A fitted model's guesses for real and hypothetical materials (not first-principles results):

Se2Ta2Te2WZn2 (P3m1, No. 156) by ML-r2SCAN+rVV10 -> enthalpy of formation -0.35 eV per atom
InP0.4375As0.5625/In0.125Al0.0625Ga0.8125Sb heterojunction, coherently strained to (001)-oriented InAs by ML-HSE06+SOC (remark: this method failed a lab check) -> conduction-band offset (second layer minus the first layer) 0.69 eV
FrAl2SbTe2 (P-4m2), (001) surface, from the bulk band edges by ML-hybrid DFT (HSE06) -> E_vac − E_VBM 2.11 eV
Sr3GeS2 (C2/m), neutral S vacancy, S-rich by ML-r2SCAN+rVV10 -> formation energy E_f 5.18 eV
WTe2 (P63/mmc), Ta on W's site by ML-r2SCAN+rVV10 with HSE06 band edges (remark: further charges may be stable) -> (−1/0) charge transition level above the VBM 0.15 eV
Nb2Ni9Zn (P4/mmm, No. 123) by ML-DFT (r2SCAN) -> enthalpy of formation -0.23 eV per atom
CuFe2H12Pd4Sc15 (I4/mcm, No. 140) by ML-r2SCAN+rVV10 -> incompressibility 100 GPa
Cs2CuO5V (P2_1/m, No. 11) by ML-DFT (r2SCAN) -> incompressibility 24.5 GPa
LaMg3(111) (Fm-3m) on La2SiO5(10-1) (P2_1/c) by ML-r2SCAN+rVV10 with HSE06 band edges (remark: this method failed a lab check) -> Schottky barrier Φn 1.44 eV
Al2La3O9Rh (P-3m1, No. 164) by ML-DFT (r2SCAN) -> estimated band gap 2.19 eV
Pm-3m TlBr(110) on I-43m Ca4Al6O13(100) by ML-r2SCAN+rVV10 with HSE06 band edges -> valence-band offset (film minus the substrate) 1.47 eV
Fm-3m NaF(100) on I41/amd TiO2(112) by ML-r2SCAN+rVV10 (remark: this method failed a lab check) -> interface separation energy 0.36 J/m^2
F6K2NiSr (Fm-3m, No. 225) by ML-r2SCAN+U -> effective mass (holes) 13.2 mₑ
InAs/Al0.6875In0.3125Sb heterojunction, coherently strained to (001)-oriented In0.375Al0.625As by ML-HSE06+SOC (remark: this method failed a lab check) -> conduction-band offset (second layer minus the first layer) 0.93 eV
Bi2O5Sr2 (P2_1/m, No. 11), Cl_O by ML-r2SCAN with HSE06 band edges (remark: further charges may be stable) -> (−1/0) charge transition level above the VBM 2.91 eV
I-42d CdSnP2(100) on R3m MoS2(0001) by ML-r2SCAN+rVV10 with HSE06 band edges -> valence-band offset (film minus the substrate) 0.21 eV
amorphous Ga–Te–Se (12 at.% Ga, 27 at.% Te and 61 at.% Se) by ML-DFT (r2SCAN) (remark: a learned potential made the glass) -> static dielectric constant 19.5
amorphous Zr–Ta–Ti–Si (61 at.% Zr, 24 at.% Ta, 9 at.% Ti and 6 at.% Si) by ML-DFT (r2SCAN) (remark: a learned potential made the glass; the modulus is about 15% above a fully relaxed glass's) -> modulus of elasticity in tension 84 GPa
amorphous ZnGeSnOx (Zn:Ge:Sn = 67:26:7) by ML-r2SCAN+rVV10 (remark: a learned potential made the glass) -> modulus of elasticity in tension 88 GPa
Ca3Ga3Ge2SbO14 (P321), La on Ca's site, in the growth that favours it most by ML-r2SCAN with HSE06 band edges (remark: further charges may be stable) -> midgap formation energy -0.73 eV
BaO12SSi3Sm4 (P6_3, No. 173) by ML-DFT (r2SCAN) -> enthalpy of formation -3.43 eV per atom
β-Al1.5In0.25Ga0.25O3/β-AlGa0.5In0.5O3 heterojunction, coherently strained to (−201)-oriented β-AlGaO3 by an ML model of a dielectric-dependent hybrid+SOC (remark: this method failed a lab check) -> conduction-band offset (second layer minus the first layer) -0.79 eV
CdCu2GeS2Se2 (Fmm2, No. 42), Rh_Cd, at the chemical potential limit most favorable to the defect by ML-r2SCAN with HSE06 band edges (remark: further charges may be stable) -> midgap formation energy 1.43 eV
Sc7Cu2S2 (Imm2) by ML-hybrid DFT (HSE06) -> estimated band gap 0.00 eV